formula	symmetry	case	method	remark	(0/−) level relative to the valence band maximum [eV]
SrNb2O4	Pbcm	Cl incorporated on the O sublattice	ML-DD-RSH-CAM	further charges may be stable	0.95
Sr2BN2F	Pnma	Mn on N's site	ML-DD-RSH-CAM	further charges may be stable	3.36
RbYAl4S8	Fddd	Pd incorporated on the S sublattice	ML-r²SCAN with HSE06 band edges	further charges may be stable	2.59
Cs4K2Li3GaSb4	P1	Li on Ga's site	ML-r²SCAN+rVV10 with HSE06 band edges	further charges may be stable	0.45
Zn3GaAlSe6	R3	Mg on Ga's site	ML-r²SCAN with HSE06 band edges	further charges may be stable	0.52
SrBiO2Br	Cmcm	N incorporated on the O sublattice	ML-r²SCAN with HSE06 band edges	further charges may be stable	1.55
K10Si35As18P12	Pnma	Ga incorporated on the As sublattice	ML-r²SCAN+rVV10 with HSE06 band edges	further charges may be stable	0.72
CsTlCaO3	C2/c	Co incorporated on the Cs sublattice	ML-r²SCAN with HSE06 band edges	further charges may be stable	2.63
Ge(SeO3)2	Pa-3	Cl incorporated on the O sublattice	ML-r²SCAN with HSE06 band edges	further charges may be stable	4.14
Na3NbTe4	P-43m	vacant Nb site	ML-r²SCAN with HSE06 band edges	further charges may be stable	1.30
SSe	P63/mmc	I incorporated on the Se sublattice	ML-HSE06	further charges may be stable	1.06
SiS2	Ibam	Al on Si's site	ML-r²SCAN+rVV10 with HSE06 band edges	further charges may be stable	0.99
Pd3P2S8 (palladium thiophosphate)	P-3m1	S self-interstitial	ML-HSE06	further charges may be stable	2.21
Cd3ZnTe4	P-43m	Li on Cd's site	ML-HSE06	further charges may be stable	0.06
Ag6Mo10O33	P-1	N incorporated on the O sublattice	ML-HSE06	further charges may be stable	0.87
Sr5Ga6O14	P21/c	Li on Sr's site	ML-HSE06	further charges may be stable	0.86
ErWS4F	C2/m	S antisite on the F site	ML-r²SCAN with HSE06 band edges	further charges may be stable; 4f levels left out	1.39
RuSi (ruthenium monosilicide)	P213	Al incorporated on the Si sublattice	ML-HSE06	further charges may be stable	0.01
KNbW6S14	P-6	W vacancy	ML-HSE06	further charges may be stable	0.74
Au3VS4	P-43m	S self-interstitial	ML-HSE06	further charges may be stable	1.09
GaP (gallium phosphide)	P63mc	Ge incorporated on the P sublattice	ML-HSE06	further charges may be stable	0.21
trigonal rubidium hexafluorogermanate	-	vacant F site	ML-DD-RSH-CAM	further charges may be stable	9.34
BaSi6ON8	Imm2	Ti incorporated on the Si sublattice	ML-r²SCAN with HSE06 band edges	further charges may be stable	4.02
BaAgP	P63/mmc	vacant Ag site	ML-r²SCAN with HSE06 band edges	further charges may be stable	0.00
YScSe3	C2/m	Sb incorporated on the Sc sublattice	ML-r²SCAN+rVV10 with HSE06 band edges	further charges may be stable	1.39
BaAl2C2	P-3m1	Be incorporated on the Al sublattice	ML-r²SCAN with HSE06 band edges	further charges may be stable	0.17
K2AsP2	Fmmm	vacant P site	ML-HSE06	further charges may be stable	0.84
Sr3GaN3	P63/m	Tb incorporated on the Sr sublattice	ML-DD-RSH-CAM	further charges may be stable; 4f levels left out	2.19
Ac4ScGaS3O6	R-3	Mg incorporated on the Sc sublattice	ML-DD-RSH-CAM	further charges may be stable	0.68
ordered Sc0.25Al0.75N	Pmn21	N antisite on the Sc site	ML-DD-RSH-CAM	further charges may be stable	3.15
BaNbAsO6	P-31c	vacant As site	ML-DD-RSH-CAM	further charges may be stable	3.28
Ba3(BO3)P	P63/mmc	C incorporated on the P sublattice	ML-HSE06	further charges may be stable	1.43